Calculated results with some random noise added

- anatase TiO₂ (I4₁/amd), nitrogen–nitrogen defect pair (N_O–N_O): approximate hybrid DFT (HSE06) (remark: a level of N_O–N_O may be missing) binding energy of the complex ((N_O-N_O)⁺⁴ from N_O⁻¹ + N_O⁺⁵, positive if bound) 4.27 eV
- m-ZrO₂, strontium–chlorine defect pair (Sr_Zr–Cl_O): approximate hybrid DFT (HSE06) (remark: the host may rearrange around Sr_Zr(0)) binding energy of the complex (neutral defects, positive if bound) 4.47 eV
- ZnO (P6₃mc), Caᵢ diffusion, wurtzite, doubly positive: approximate hybrid DFT (HSE06) (remark: In r2SCAN a form with the displaced host atom further from the guest, or the host further rearranged, lies up to 0.3 eV below the lowest compact form) Em in the (0 0 1) plane 0.64 eV
- alpha-quartz SiO₂, zirconium–aluminum defect pair (Zr_Si–Al_Si): approximate hybrid DFT (HSE06) binding energy of the complex ((Al_Si-Zr_Si)⁻¹ from Al_Si⁻¹ + Zr_Si⁰, positive if bound) -0.36 eV
- c-In₂O₃, hydrogen–hafnium defect pair (Hᵢ–Hf_In): approximate hybrid DFT (HSE06) binding energy of the complex (Fermi level at the host's own trapped hole's level, positive if bound) -0.18 eV
- HfO2 (Pca21), vacancy of Hf next to interstitial H: approximate hybrid DFT (HSE06) (remark: the host may rearrange around v_Hf–H_i(+1); the host may rearrange around v_Hf–H_i(0)) donor ionization energy (+1/0) 4.61 eV
- ZnS (F4̄3m), diffusion of the Ti_Zn-v_Zn complex, zinc-blende, net charge 0: approximate DFT (r2SCAN) energy barrier for three-dimensional migration 0.85 eV
- SrTiO₃ (I4/mcm), Nᵢ diffusion, tetragonal, triply positive: approximate hybrid DFT (HSE06) Em in the (0 0 1) plane 0.23 eV
- C (Fd-3m), Li migration by the interstitial mechanism, diamond-cubic, charge +1: approximate DFT (r2SCAN) energy barrier for three-dimensional migration 2.24 eV
- wurtzite GaN, tin–indium defect pair (Sn_Ga–In_Ga): approximate hybrid DFT (HSE06) binding energy of the complex ((In_Ga-Sn_Ga)⁺¹ from In_Ga⁰ + Sn_Ga⁺¹, positive if bound) 0.01 eV
- C-type Sc₂O₃, nitrogen–nitrogen defect pair (N_O–N_O): approximate hybrid DFT (HSE06) (remark: the host may rearrange around N_O–N_O(+4)) (+4/+3) level relative to the valence band maximum 0.79 eV
- wurtzite AlN, sulfur–oxygen defect pair (S_N–O_N): approximate hybrid DFT (HSE06) binding energy of the complex ((O_N-S_N)⁺² from O_N⁺¹ + S_N⁺¹, positive if bound) -0.62 eV
- A-type La₂O₃, vacancy–strontium defect pair (v_O–Sr_La): approximate hybrid DFT (HSE06) (−1/−3) level relative to the valence band maximum 5.13 eV
- beta-Si₃N₄, carbon at the nitrogen position (C_N): approximate hybrid DFT (HSE06) acceptor ionization energy (0/−1) 1.83 eV
- alpha-Al₂O₃, vacancy–chlorine defect pair (v_Al–Cl_O): approximate hybrid DFT (HSE06) (remark: Cl_O–v_Al can rearrange into a lower defect) (+1/0) level relative to the valence band maximum 1.45 eV
- β-Ga2O3 (C2/m), Be on Ga's site next to Si on Ga's site: approximate hybrid DFT (HSE06) binding energy of the complex ((Be_Ga-Si_Ga)⁰ from Be_Ga⁻¹ + Si_Ga⁺¹, positive if bound) 0.62 eV
- β-SiC, hydrogen–phosphorus defect pair (Hᵢ–P_Si): approximate hybrid DFT (HSE06) (+2/0) level's depth below the conduction band minimum 0.91 eV
- CuAu-type InGaAs₂, vacancy–zinc defect pair (v_Ga–Zn_Ga), ordered alloy phase: approximate hybrid DFT (HSE06) (remark: Zn_Ga–v_Ga(-1) can rearrange into a lower defect; Zn_Ga–v_Ga can rearrange into a lower defect; v_Ga can rearrange into a lower defect) binding energy of the complex (neutral defects, positive if bound) 0.12 eV
- zinc-blende GaAs (F4̄3m), tellurium–gallium defect pair (Te_As–Ga_As): approximate hybrid DFT (HSE06) (0/−1) level's depth below the conduction band minimum 0.15 eV
- HfZrO₄ (Pc), yttrium–lanthanum defect pair (Y_Zr–La_Hf), ordered alloy phase: approximate hybrid DFT (HSE06) binding energy of the complex ((La_Hf-Y_Zr)⁻² from La_Hf⁻¹ + Y_Zr⁻¹, positive if bound) 0.24 eV
- sinoite (Si₂N₂O), hydrogen–oxygen defect pair (Hᵢ–O_N): approximate hybrid DFT (HSE06) (remark: O_N–H_i(+2) is lower with its parts further apart) (+2/0) level relative to the valence band maximum 1.84 eV
- GeO₂ (P4₂/mnm), Mnᵢ diffusion, rutile, triply positive, unpaired electrons: 4: approximate hybrid DFT (HSE06) barrier to migration in the [0 0 1] direction 1.01 eV
- hexagonal BN, oxygen–magnesium defect pair (O_N–Mg_B): approximate hybrid DFT (HSE06) binding energy of the complex ((Mg_B-O_N)⁰ from Mg_B⁻¹ + O_N⁺¹, positive if bound) 3.04 eV
- diamond cubic Si (Fd3̄m), silicon–antimony defect pair (Siᵢ–Sb_Si): approximate hybrid DFT (HSE06) (remark: Sb_Si–Si_i(+1) is lower with its parts further apart) (+2/+1) level relative to the valence band maximum 0.47 eV
- YF₃ (Pnma), Feᵢ diffusion, orthorhombic, net charge 0, unpaired electrons: 2: approximate DFT (r2SCAN) (remark: The lowest form's or the saddle's largest moves, in the smaller cell and then in HSE06, add up to over 0.8 Å, so HSE06's value is less sure) barrier to migration in the [0 1 0] direction 0.39 eV
- InGaZnO4 (P2/m), F on O's site next to Sn on In's site, an ordered alloy: approximate hybrid DFT (HSE06) (remark: at or just beyond a band edge in HSE06) (+2/0) level relative to the valence band maximum 3.45 eV